Estimates, from a fitted model

# ML-estimated hardness [HV]; ML-estimated formation energy [eV/atom]; ML-estimated melting point [K]; ML-estimated polycrystalline bulk modulus [GPa]
LaGe<sub>3</sub>W 603 -0.48 1600 104
Co2Si3 1408 -0.39 1500 180
CaTbAsO 594 -2.54 2100 80
PrSi<sub>6</sub> 802 -0.20 1300 91
P<sub>2</sub>SO<sub>6</sub> 379 -1.89 530 21.0
Ti<sub>0.656</sub>Pd<sub>0.164</sub>Ta<sub>0.1</sub>Al<sub>1.08</sub> 654 -0.50 1700 125
Y<sub>2</sub>Zr<sub>2</sub>O<sub>7</sub> (yttrium zirconate) 1275 -3.84 2500 167
In<sub>2</sub>BaGeS<sub>6</sub> 366 -1.08 1300 38.2